Surrogate-model predictions for materials that may not exist (not first-principles results):

* Mn(O2)(OH)2·4H2O (C2/c): ML-r2SCAN+U hole mass 17 m_e
* CrLiSe₄ (C2/m, No. 12): ML-r2SCAN+rVV10 hole mass 0.7 m_e
* Ca₃VH₁₂Ir (P3̄m1, No. 164): ML-r²SCAN hole mass 8 m_e
* MgV₂Rh₃Sb₃ (Cc, No. 9): ML-r²SCAN hole mass 2.1 m_e
* InMoO₃ (C2/m, No. 12): ML-HSE hole mass 3.1 m_e
* C4H4Cl6Ga2As2 (P21/c): ML-r2SCAN+rVV10 hole mass 6 m_e
* AlPSe₂S₂ (P222, No. 16): ML-r2SCAN+rVV10 hole mass 1.5 m_e
* Ta₁₂MoO₃₃ (P1, No. 1): ML-r²SCAN hole mass 8 m_e